Surrogate-model predictions

Q: What does surrogate r2SCAN+rVV10 give for I4/mcm Cr5B3(112) on Pnma TcP3(100) (remark: this method failed a lab check: work of separation)?
A: The ideal work of separation is 3.63 J/m2.

Task: estimate the surrogate r2SCAN+rVV10 result for Fm-3m NdS(100) on Pa-3 PdAs2(100).
Answer: ideal work of separation 1.61 J/m2

Task: estimate the surrogate r2SCAN+rVV10 result for a gold(110)/iridium monosilicide (011) junction.
Answer: ideal work of separation 2.34 J/m2

Q: What does surrogate r2SCAN+rVV10 give for P63/mmc Tm(10-10) on I4/mmm ZrH2(101)?
A: The ideal work of separation is 2.32 J/m2.

Q: What does surrogate r2SCAN+rVV10 give for Fm-3m Rh(111) on I-42m Cu2ZnGeSe4(101) (remark: this method failed a lab check: work of separation)?
A: The ideal work of separation is 2.49 J/m2.

Task: estimate the surrogate r2SCAN+rVV10 result for a Mo3B2(201)/gold(100) junction.
Answer: ideal work of separation 3.15 J/m2

Q: What does surrogate r2SCAN+rVV10 give for Pm-3m PrCd(111) on P-3m1 MgO2H2(0001) (remark: this method failed a lab check: work of separation)?
A: The ideal work of separation is 0.92 J/m2.

Q: What does surrogate r2SCAN+rVV10 give for a titanium dioxide (112) [I41/amd]/rubidium sulfide (110) junction?
A: The ideal work of separation is 0.61 J/m2.

Task: estimate the surrogate r2SCAN+rVV10 result for P-62m TaN(10-10) on Fm-3m K2O(111) (remark: this method failed a lab check: work of separation).
Answer: ideal work of separation 1.73 J/m2

Task: estimate the surrogate r2SCAN+rVV10 result for a hafnium nitride (100)/Y3TaO7(010) junction (remark: this method failed a lab check: work of separation).
Answer: ideal work of separation 1.32 J/m2

Task: estimate the surrogate r2SCAN+rVV10 result for a TbHg(100)/Ti3InN(100) junction.
Answer: ideal work of separation 2.71 J/m2

Task: estimate the surrogate r2SCAN+rVV10 result for I4/mmm PbF4(001) on Fm-3m LiI(110).
Answer: ideal work of separation 0.78 J/m2

Task: estimate the surrogate r2SCAN+rVV10 result for zirconium(0001)/wolframite-structured magnesium tungstate (−111) (remark: this method failed a lab check: a work of adhesion's change between two substrates).
Answer: ideal work of separation 2.86 J/m2

Q: What does surrogate r2SCAN+rVV10 give for a ZrIr3(100)/thallium bismuth sulfide (10-11) junction (remark: this method failed a lab check: work of separation)?
A: The ideal work of separation is 2.48 J/m2.

Q: What does surrogate r2SCAN+rVV10 give for rhodium(001)/valentinite-structured antimony trioxide (100) (remark: this method failed a lab check: a work of adhesion's change between two substrates)?
A: The ideal work of separation is 1.05 J/m2.

Task: estimate the surrogate r2SCAN+rVV10 result for a NbRu(101)/copper tantalum sulfide (110) junction (remark: this method failed a lab check: work of separation).
Answer: ideal work of separation 2.42 J/m2